Machine-learning estimates, not calculations

Formula	Theory	Remark	Result
R-3m Sr2NI(11-20) on Fm-3m CaF2(111)	ML-r2SCAN+rVV10	-	ideal work of separation (W_sep) 0.4 J/m^2
film of trigonal Ag2F(01-11) on hexagonal PbI2(0001)	ML-r2SCAN+rVV10	this method failed a lab check: work of separation	ideal work of separation (W_sep) 0.4 J/m^2
Fd-3m MgSc2S4(100) on Fm-3m RbBr(100)	ML-r2SCAN+rVV10	-	ideal work of separation (W_sep) 0.3 J/m^2
film of cubic KF(100) on trigonal AgScSe2(10-14)	ML-r2SCAN+rVV10	-	ideal work of separation (W_sep) 0.5 J/m^2
film of cubic VIr3(111) on cubic HoHg(110)	ML-r2SCAN+rVV10	-	ideal work of separation (W_sep) 3.4 J/m^2
film of cubic Na(110) on cubic C(100)	ML-r2SCAN+rVV10	this method failed a lab check: work of separation	ideal work of separation (W_sep) 1.5 J/m^2
film of hexagonal MnSb(10-10) on hexagonal Hf(0001)	ML-r2SCAN+rVV10	-	ideal work of separation (W_sep) 2.9 J/m^2
Co(0001) on C-ended Ti3AlC(001) (antiperovskite structure)	ML-r2SCAN+rVV10	this method has passed no lab check, and failed one on pairs that react	separation work 3.8 J/m^2
film of hexagonal Ti2AlC(0001) on orthorhombic Cu3Al(100)	ML-r2SCAN+rVV10	-	ideal work of separation (W_sep) 4.2 J/m^2
film of cubic ThSe(100) on cubic NiAl(110)	ML-r2SCAN+rVV10	-	ideal work of separation (W_sep) 2.1 J/m^2
Pnma NiSi(111) on Im-3m Li(100)	ML-r2SCAN+rVV10	-	ideal work of separation (W_sep) 2.4 J/m^2
film of cubic LuRh2(110) on cubic ScAl3(110)	ML-r2SCAN+rVV10	-	ideal work of separation (W_sep) 4.7 J/m^2
film of cubic TmTl(110) on rhombohedral B6P(10-11)	ML-r2SCAN+rVV10	this method failed a lab check: work of separation	ideal work of separation (W_sep) 3 J/m^2
Fm-3m Al(100) on I4/mmm Dy2O2Te(103)	ML-r2SCAN+rVV10	this method failed a lab check: work of separation	ideal work of separation (W_sep) 1.1 J/m^2
P63/mmc TaS2(0001) on Pnnm FeSe2(010)	ML-r2SCAN+rVV10	this method failed a lab check: work of separation	ideal work of separation (W_sep) 0.4 J/m^2
I41md TaAs(103) on I-42d CuInSe2(110)	ML-r2SCAN+rVV10	this method failed a lab check: work of separation	ideal work of separation (W_sep) 0.8 J/m^2